Estimates, from a fitted model

# ML-estimated band gap [electronvolts]; ML-estimated thermal conductivity k [W/(m K)]; ML-estimated melting temperature [K]; ML-estimated volume per atom V₀ [Å³]
In5AuSe8: 1.1 1.27 1200 27.7
CuIn2NaSe4: 1.3 1.67 1100 26.7
hexagonal DyGe2Rb3Se7 (P6_3/mcm): 2.1 0.55 1100 30.7
Ta2GeO6: 2.9 2.68 1700 12.34
Cs3Ge2FeO7: 3.2 1.65 1300 19.28
W0.03Mo0.97Se2: 1.4 28.6 1500 20.1
Ho0.4Gd0.6CuS2: 2.1 0.90 1500 19.54
WBaMnO6: 2.3 2.64 1700 14.11
KAg2P0.5Bi0.5S4: 2.0 0.351 970 23.8
TlSn1.9W0.1Br5: 2.9 0.402 560 31.6
Cd0.08Hg0.92Te: 0.16 1.01 900 33.6
Bi0.46Sb1.54Se2.75S0.25: 1.0 0.60 870 26.9
RbCu2BBr2O3: 2.9 2.07 970 20.2
Sc0.9Tm0.1AgSe2: 1.4 0.82 1400 22.2
monoclinic K2TeMoO6 (P2_1/c): 3.7 1.25 970 16.56
In2FeS2.8Se1.2: 1.3 2.08 1300 23.8
Sn0.2Ca0.8S: 2.5 2.03 1800 23.4
NiCr3SrRbO7: 2.0 2.80 2000 12.90
Tb3Eu2Si3Ag3Te14: 1.0 0.64 1200 29.9
Zn2.9Cu0.1S2Cl2: 3.0 1.54 1100 22.0
tetragonal Cd3As0.85P1.15 (P4_2/nmc): 0.27 1.94 1100 23.9
Ca10.45Zn0.55Re4O24: 2.3 2.22 1800 12.53
Cd3Rb2I8: 3.2 0.354 650 41.5
europium(III) bromide: 2.4 1.14 880 30.1